Note: every value here is a machine-learned estimate of the named method's result; none was calculated or measured. Some random noise has been added.

The E<sub>bind</sub> (neutral pair from neutral constituents, energy cost of separating the pair) that estimated HSE06 assigns to Mn replacing Ge adjacent to Cu replacing Ge (Mn<sub>Ge</sub>–Cu<sub>Ge</sub>) in zinc-blende SiGe (long-range-ordered alloy) is 0.43 eV.
For the vacancy-dopant cluster N2Mg2V in diamond-cubic Ge (Fd-3m), the overall cluster binding energy (all species neutral, positive when more stable than the fully separated parts) expected from estimated HSE06 is 5.12 eV.
In the estimated HSE06 description of F on Si's site next to Zn on Ge's site in zinc-blende SiGe (F-43m, an ordered alloy), the E_bind (isolated defects minus complex) for neutral defects is 1.72 eV.
The estimated HSE06 total cluster binding energy for a monovacancy with one S and two Se substituted in its first shell in α-germanium (remark: all defects neutral) is 6.2 eV.
For reference, the estimated HSE06 stepwise interstitial binding energy for an interstitial Au atom held at the vacancy-centred Sb2V cluster in Si-I (remark: all defects neutral) is 4.3 eV.
Checked the estimated HSE06 incremental binding energy (separate cluster and interstitial minus the combined complex, all neutral) for Zr at an interstitial site added to a vacancy with three Sn on neighbouring lattice sites in diamond-cubic Ge (Fd-3m) and got about 1.9 eV.
What does estimated HSE06 give for the complex binding energy (energy released on pairing) for neutral pair from neutral constituents of the S<sub>Ge</sub>-Co<sub>Si</sub> associate in zinc-blende Si<sub>0.5</sub>Ge<sub>0.5</sub> (ordered alloy phase)? about 2.51 eV.
The estimated HSE06 prediction for the binding energy for neutral pair from neutral constituents (energy cost of separating the pair) of a titanium–copper defect pair (Ti_Ge–Cuᵢ) in diamond-cubic germanium (Fd3̄m) is 0.6 eV.
Modelling an interstitial Au atom held at a dopant-vacancy complex of composition Al4V in diamond-cubic Ge (Fd-3m) (remark: all defects neutral) with estimated HSE06, one finds that the binding energy of the added interstitial is 3.9 eV.
For an extra Na atom between lattice sites bound to a cluster of two C substituted next to a vacancy in Ge, estimated HSE06 gives the incremental binding energy (separate cluster and interstitial minus the combined complex, all neutral) as 3.3 eV.
Result for the Zn3V complex in α-germanium after capturing an extra Au atom between lattice sites, estimated HSE06 level, interstitial trapping energy (energy before capture minus energy after, neutral charge states throughout): about 4.11 eV.
[estimated HSE06] The binding energy of the complex (energy released on pairing) for neutral defects for the (F(Si) + S(i)) complex in zinc blende SiGe (No. 216, an ordered alloy) is about 3.31 eV.
The estimated HSE06 data give the binding energy (neutral pair from neutral constituents, positive means attraction) for O on Ge's site next to interstitial O in zinc-blende SiGe (F-43m, an ordered alloy) as 2.4 eV.
